Values estimated by a neural network for materials that may not exist

LiCuO [I4/mmm], Ni incorporated on the Li sublattice, in the growth environment that most promotes this defect / ML-r2SCAN with HSE06 band edges (remark: further charges may be stable) / midgap formation energy: 1.46 eV
Li4Al3Ge3Nb5S25 [P1] / ML-r2SCAN / ε_s: 10.7
Lu5CAl4 [I4/m], (101) slab / ML-RPBE / DFT-RPBE adsorption energy E_ads of O: -2.79 eV
NiW/a-ZrO2 interface / ML-r2SCAN (remark: a learned potential made the glass) / ideal work of separation with unrelaxed surfaces: 2.56 J m⁻²